Properties predicted by machine learning (not simulated directly):

When a dilute Ru dopant in Hf (space group P6_3/mmc) is calculated with ML-r2SCAN, the enthalpy of solution from the pure element is 0.50 eV.

When a dilute Sr dopant in Bi (space group R-3m) is calculated with ML-r2SCAN+rVV10, the enthalpy of solution from the pure element is -1.23 eV.